crystal & symmetry & theory & compression modulus [GPa] \\
\hline
ZrAu$_{6}$Zn & P4/mmm & ML-r²SCAN & 146 \\
tungsten tetrafluoride (WF$_{4}$) & Fdd2 & ML-r²SCAN & 29.1 \\
monoclinic Bi$_{8}$Ti$_{5}$K & C2/m, #12 & ML-r²SCAN & 36.4 \\
Na2SrGeS4 & I-42m & ML-r²SCAN & 36.7 \\
Ba$_{2}$ZnGe$_{2}$S$_{7}$ & P-42$_{1}$m & ML-r²SCAN+rVV10 & 41.4 \\
Hf$_{7}$ZrCu$_{2}$O$_{3}$ & Pmn2$_{1}$ & ML-r²SCAN+U & 164 \\
Al$_{6}$AgCr$_{5}$ & Cmmm & ML-r²SCAN & 98 \\
CaLaYSe4 & R3m & ML-r²SCAN & 47.3 \\
Y$_{12}$Pa$_{12}$Si$_{9}$Sn$_{8}$Ge$_{27}$ & Cm & ML-r²SCAN & 91 \\
C$_{8}$H$_{8}$O$_{2}$ & P-1 & ML-r²SCAN & 13.2 \\
ZrTa$_{2}$B$_{6}$Ru$_{6}$ & P4$_{2}$/n & ML-r²SCAN & 289 \\
Rh$_{4}$Co$_{2}$Ga$_{5}$ & P2/m & ML-r²SCAN & 180 \\
Ba7Al3In14Ni16 & Pmmm & ML-r²SCAN & 59 \\
Ba$_{3}$P$_{2}$As$_{6}$ & R-3c & ML-r²SCAN & 31.7 \\
MnSn3 & I4/mmm & ML-r²SCAN & 54 \\
Pd$_{5}$Au$_{6}$Sn & Immm & ML-r²SCAN & 162 \\
CrFe$_{3}$Mg$_{2}$ & Cmmm & ML-r²SCAN & 89 \\
Sc$_{3}$Pd$_{2}$RhAu$_{6}$ & Fmm2 & ML-r²SCAN & 149 \\
Ti2Co3P & P63/mmc & ML-r²SCAN & 228 \\
Ta$_{6}$V$_{3}$Si$_{6}$Sb$_{8}$As$_{4}$ & C2/m & ML-r²SCAN & 130 \\
V12CN3 & C2/c & ML-r²SCAN & 246 \\
HfMg$_{2}$Tc & Immm & ML-r²SCAN & 85 \\
Ba3Pt2Zn2As4 & C2/m & ML-r²SCAN & 64 \\
Y$_{2}$Cr$_{8}$CuMoRh$_{2}$ & R3 & ML-r²SCAN & 105 \\